Estimates from a network trained on simulations for possibly hypothetical materials (not calculations).

Calculations on O migration by the interstitial mechanism in Ti2NiO (space group P63/mmc) (path: the easiest) with ML-r2SCAN on a learned potential's paths yield a migration energy barrier of 1.5 eV.
Calculations on Cu_i diffusion in CuMn2S3 (space group Ibam, orthorhombic) (ion charge: 1, path: the easiest) with ML-r2SCAN on a learned potential's paths yield a migration energy barrier of 0.2 eV.
With ML-r2SCAN on a learned potential's paths, we obtain for Na vacancy migration in Cs3NaTc2O8 (space group C2/m, monoclinic) (ion charge: 1, path: the easiest) a migration energy barrier of 1.0 eV.
Calculations on As vacancy migration in Zr6C5As2 (space group P-3m1, trigonal) (path: the easiest) with ML-r2SCAN on a learned potential's paths yield a migration energy barrier of 2.2 eV.
Calculations on Sn vacancy migration in Ga4SnO8 (space group P2/m, monoclinic) (ion charge: 2, path: the easiest) with ML-r2SCAN on a learned potential's paths yield a migration energy barrier of 2.1 eV.
With ML-r2SCAN on a learned potential's paths, we obtain for Cs_i diffusion in CsMgP3O9 (space group P-6c2, hexagonal) (ion charge: 1, path: the easiest) a migration energy barrier of 1.2 eV.
Calculations on Mg migration by the interstitial mechanism in MgB4 (space group Pnma) (path: the easiest) with ML-r2SCAN on a learned potential's paths yield a migration energy barrier of 0.3 eV.
With ML-HSE06 on a learned potential's paths, we obtain for O migration by the vacancy mechanism in CaO (space group Fm-3m) (charge: -2, path: the easiest) a migration energy barrier of 2.0 eV.